Machine-learning estimates, not calculations

Crystal & Method & Remark & Work of separation W$_{sep}$ [J m-2] \\
\hline
NbTe$_2$(20$\bar{1}$) (C2/m) on top of AuZn(100) (Pm$\bar{3}$m) & ML-predicted r2SCAN+rVV10 & - & 1.2 \\
SrVO$_3$(110)–Co(0001) interface & ML-predicted r2SCAN+rVV10 & this method has passed no lab check, and failed one on pairs that react & 1.53 \\
Sc$_3$InN(100) (Pm$\bar{3}$m) on top of CsPbCl$_3$(100) (Pm$\bar{3}$m) & ML-predicted r2SCAN+rVV10 & this method failed a lab check: work of separation & 1.4 \\
Ta-terminated ε-TaN-type TaN(0001)–Re(0001) interface & ML-predicted r2SCAN+rVV10 & this method has passed no lab check, and failed one on pairs that react & 6.02 \\